Crystal	Symmetry	Case	Theory	Remark	Result
CoTiTa2O8	Cmmm	-	ML-r2SCAN+U	-	effective mass of a hole (m*_h) 5.6 m_e
LaAgSe2	P21/c	V_Ag, optimal growth conditions for forming the defect	ML-r2SCAN with HSE06 band edges	further charges may be stable	defect formation energy at mid-gap -0.06 eV